Machine-learning estimates, not calculations

4H-SiC (P63mc), Mo on Si's site next to interstitial C by ML-predicted HSE (remark: shallow levels aren't counted) -> charge-state transition level (1-/2-) referenced to the VBM 2.85 eV
diamond cubic Si, nearest-neighbor Fe(i)–Pt(Si) pair by ML-HSE (remark: shallow levels aren't counted) -> charge-state transition level (1+/0) referenced to the VBM 0.46 eV
cubic Sc2O3, nearest-neighbor Sn(Sc)–F(O) pair by ML-predicted HSE (remark: shallow levels aren't counted) -> charge-state transition level (0/2-) referenced to the VBM 5.32 eV
diamond-cubic Ge, nearest-neighbor Te(Ge)–S(Ge) pair by ML-predicted HSE (remark: shallow levels aren't counted) -> charge-state transition level (2+/0) referenced to the VBM 0.65 eV
monoclinic ZrO2, nearest-neighbor Be(Zr)–As(Zr) pair by estimated HSE (remark: shallow levels aren't counted) -> charge-state transition level (3-/5-) referenced to the VBM 4.9 eV
indium gallium zinc oxide InGaZnO4 (P2/m), nearest-neighbor Si(O)–N(O) pair, ordered alloy by ML-estimated HSE (remark: shallow levels aren't counted) -> charge-state transition level (1+/0) referenced to the VBM 2.65 eV
monoclinic HfO2 (P21/c), nearest-neighbor Mn(i)–In(Hf) pair by estimated HSE (remark: shallow levels aren't counted) -> acceptor ionization energy (0/1-) 3.7 eV
beta-Ga2O3, nearest-neighbor F(i)–Sn(Ga) pair by ML-estimated HSE (remark: shallow levels aren't counted) -> charge-state transition level (1+/0) referenced to the VBM 0.78 eV
cubic GaAs, nearest-neighbor Cr(i)–Cu(Ga) pair by ML-estimated HSE (remark: shallow levels aren't counted) -> acceptor ionization energy (0/1-) 0.81 eV
hexagonal GaN, nearest-neighbor S(N)–Mn(Ga) pair by estimated HSE (remark: shallow levels aren't counted) -> charge-state transition level (2+/1+) referenced to the VBM 0.26 eV
α-Al2O3, nearest-neighbor H(i)–W(Al) pair by ML-HSE (remark: shallow levels aren't counted) -> acceptor ionization energy (0/1-) 5.97 eV
zircon-type HfSiO4, nearest-neighbor Y(Hf)–F(O) pair by ML-estimated HSE (remark: shallow levels aren't counted) -> charge-state transition level (0/2-) referenced to the VBM 5.91 eV